GdNi₂Bi₅O₁₁ (space group Pna2₁, orthorhombic) | ML-r2SCAN shifted to the HSE06 gap | Abbe number: 16.2
PuTlBr₄ (space group C2/m, monoclinic) | ML-r2SCAN+rVV10 shifted to the HSE06 gap | Abbe number: 28.6
dilithium tetrachlorocuprate (space group Imma, orthorhombic) | ML-r2SCAN+rVV10 shifted to the HSE06 gap | Abbe number: 12.2
PaNa₃Cl₇ (space group Cm, monoclinic) | ML-r2SCAN+rVV10 shifted to the HSE06 gap | Abbe number: 46.1
Ac₁₂H₁₂Eu₂O₁₆ (space group P1̄, triclinic) | ML-r2SCAN+rVV10 shifted to the HSE06 gap | Abbe number: 16.5
InHBr2 (space group I4/mcm) | ML-r2SCAN+rVV10 shifted to the HSE06 gap | Abbe number: 13.4
RbCO (space group I4/mmm) | ML-r2SCAN shifted to the HSE06 gap | Abbe number: 29.9
TlNaI₃ (space group P2₁/m, monoclinic) | ML-r2SCAN+rVV10 shifted to the HSE06 gap | Abbe number: 5.64
Na3MgZn2P3O12 (space group P21/m) | ML-r2SCAN shifted to the HSE06 gap | Abbe number: 74
Mo₂InMg₂Sr₄N₉ (space group P1, triclinic) | ML-r2SCAN shifted to the HSE06 gap | Abbe number: 13.2
AgRb₃O₂ (space group Ibam, orthorhombic) | ML-r2SCAN shifted to the HSE06 gap | Abbe number: 14.1
H24C3N21O14 (space group R-3m) | ML-r2SCAN+rVV10 shifted to the HSE06 gap | Abbe number: 24.2